# Output of a DFT surrogate for real and hypothetical materials

Task: estimate the ML-r²SCAN result for BaPtSiO6 (space group #149).
Answer: universal anisotropy index 1.3

Task: estimate the ML-r²SCAN result for Ta2CPo (space group #194).
Answer: states at Fermi level 0.41 per eV per atom

Q: What does ML-r²SCAN give for Sc6Si2Sb (space group #189)?
A: The interband ε2 (1.25 eV) is 19.

Task: estimate the ML-r²SCAN result for Y2HfRh5Si2 (space group #139).
Answer: absorption of a small sphere in water (700 to 1350 nm) 5.2 μm²/μm³

Q: What does ML-r²SCAN give for CuAuGa (space group #189)?
A: The interband ε2 (3 eV) is 11.

Q: What does ML-r2SCAN+U give for LaFeWSe6 (space group #7)?
A: The distance to the next conduction band of its spin is 0.0 eV.

Q: What does ML-r2SCAN+rVV10 and r2SCAN give for NaTbSnS4 (space group #19)?
A: The largest clamped film e31f is 0.16 C/m².

Q: What does ML-r²SCAN give for MnNiAuPt (space group #47)?
A: The elastic constant (C33) is 246 GPa.